compound	symmetry	system	method	E_f [eV]
U3Cu4Ge4	Immm, no. 71	neutral missing copper atom, Cu-rich growth conditions	ML-r2SCAN	0.9
K2MgHf2N4	Pm, no. 6	neutral missing nitrogen atom, N-rich growth conditions	ML-r2SCAN	3.9
YBiFe6(BO3)8	P2, no. 3	neutral missing iron atom, Fe-rich growth conditions	ML-r2SCAN	7.7
Y6AuSe5	C2/m, no. 12	neutral missing yttrium atom, Y-rich growth conditions	ML-r2SCAN+rVV10	1.9
TiMgN	I41/a, no. 88	neutral missing nitrogen atom, N-rich growth conditions	ML-r2SCAN	4.4
Y2Mo4O15	P-1, no. 2	neutral missing oxygen atom, O-rich growth conditions	ML-r2SCAN	3.7
Ra2Sr2NbVN6	C2/c, no. 15	neutral missing niobium atom, Nb-rich growth conditions	ML-r2SCAN	8.0
CeCo4Ge12B4	Pnma, no. 62	neutral missing cerium atom, Ce-rich growth conditions	ML-r2SCAN	3.9
Mg2ZrTe3	C2/c, no. 15	neutral missing tellurium atom, Te-rich growth conditions	ML-r2SCAN+rVV10	3.5
Ba5Cu6Ag6Se18	Immm, no. 71	neutral missing copper atom, Cu-rich growth conditions	ML-r2SCAN	0.9
LaMgCu2	P63/mmc	neutral Cu vacancy, Cu-rich	ML-r2SCAN	0.6
MnIn2	P-3	neutral In vacancy, In-rich	ML-r2SCAN	0.8
Zn35VO36	P3m1, no. 156	neutral missing oxygen atom, O-rich growth conditions	ML-r2SCAN	3.9
Cd2GeP4	Pnma	neutral P vacancy, P-rich	ML-r2SCAN	1.8
Hf3Te	I-4	neutral Te vacancy, Te-rich	ML-r2SCAN	3.6
CaPdIn	Pnma	neutral In vacancy, In-rich	ML-r2SCAN	1.9
K2NiS2	Immm	neutral S vacancy, S-rich	ML-r2SCAN	3.2
Ca4CdS5	I-4m2, no. 119	neutral missing cadmium atom, Cd-rich growth conditions	ML-r2SCAN	4.0
Mg6Zn2Ag2Pt	Pnnm, no. 58	neutral missing magnesium atom, Mg-rich growth conditions	ML-r2SCAN	1.1
Ag2MgSnSe4	P-42m, no. 111	neutral missing magnesium atom, Mg-rich growth conditions	ML-r2SCAN	3.9
GdRh4B4	P42/nmc	neutral Rh vacancy, Rh-rich	ML-r2SCAN	2.3
AgMgAuHfO4	Pmma, no. 51	neutral missing oxygen atom, O-rich growth conditions	ML-r2SCAN	4.0
Cu2HgBaSe3S	Cm	neutral Cu vacancy, Cu-rich	ML-r2SCAN	0.9
BiLuO3	Pcca, no. 54	neutral missing lutetium atom, Lu-rich growth conditions	ML-r2SCAN	12.6
Sc2O3	Pna21, no. 33	neutral missing oxygen atom, O-rich growth conditions	ML-r2SCAN	6.7
Si2CAs	I-42d, no. 122	neutral missing silicon atom, Si-rich growth conditions	ML-r2SCAN	1.3
AlRuO4	P21/c	neutral O vacancy, O-rich	ML-r2SCAN	2.8
Ta3Mo18Tc4S47	P3, no. 143	neutral missing technetium atom, Tc-rich growth conditions	ML-r2SCAN+rVV10	3.8
Se4O9	R-3, no. 148	neutral missing selenium atom, Se-rich growth conditions	ML-r2SCAN+rVV10	3.7
La2Pd2S5	P42/m, no. 84	neutral missing lanthanum atom, La-rich growth conditions	ML-r2SCAN+rVV10	9.0
Ba12Ru3O17	Immm, no. 71	neutral missing oxygen atom, O-rich growth conditions	ML-r2SCAN	3.9
ordered Ga1.5Al1.5O4	R3m, no. 160	neutral missing oxygen atom, O-rich growth conditions	ML-r2SCAN	4.5